Surrogate-model predictions

Formula & Space group & Case & Functional & Remark & Result \\
\hline
rhombohedral LaAlO3 & - & S substituting for O immediately neighbouring one La atom in place of a host O atom & ML-predicted HSE06 & shallow levels aren't counted & ε(+1/0) − E_V 3.9 eV \\
HfO2 & Pca21 & nearest-neighbour configuration of substitutional W on the Hf site and Fe substituting for Hf & surrogate HSE06 & - & energy released by the reaction Fe_Hf(-1) + W_Hf(+2) → Fe_Hf–W_Hf(+1) 0.46 eV \\
GaP & F-43m & Be on interstitial sites with charge +2, zinc-blende & estimated HSE06 & - & diffusion barrier 0.75 eV \\
2H-WS2 & - & I on S's site next to interstitial Cr & surrogate HSE06 & - & defect-pair binding energy for I_S(+1) + Cr_i(+1) → I_S–Cr_i(+2) -0.55 eV \\
hcp Ti & - & vacancy-mediated K_Ti (V_Ti partner) & surrogate r2SCAN & - & energy barrier for diffusion (excluding formation) 1.11 eV \\
InP & F-43m & S migration by the interstitial mechanism, zinc-blende, charge +2 & surrogate HSE06 & - & migration barrier 1.38 eV \\
cuprite Cu2O & - & Cr at an interstitial site immediately neighbouring an empty Cu lattice site & ML-estimated HSE06 & - & stabilization energy of the pair in v_Cu(-1) + Cr_i(+1) → v_Cu–Cr_i(0) 1.95 eV \\
zircon (ZrSiO4) & - & Mg occupying one Zr site next to Mg occupying one Zr site & ML-estimated HSE06 & - & binding energy (positive if they attract) (Fermi level at the valence band's top) 0.54 eV \\
SiC & F-43m & As migration by the vacancy mechanism, 3C, on Si's site, paired with a vacancy of Si, charge -2 & ML-r2SCAN & - & diffusion barrier 3.36 eV \\
wurtzite ZnO & P63mc & P_Zn-Mn_i complex & surrogate HSE06 & - & binding energy with pair and constituents neutral 0.96 eV \\
zinc-blende AlAs & - & complex of an extra, interstitial Ni atom and a Ni_i interstitial & surrogate HSE06 & - & Fermi-level-dependent binding energy at mid-gap 0.25 eV \\
θ-Al2O3 & - & complex of a nitrogen atom occupying an oxygen site and yttrium substituting for aluminum & ML-predicted HSE06 & - & neutral-state association energy -0.07 eV \\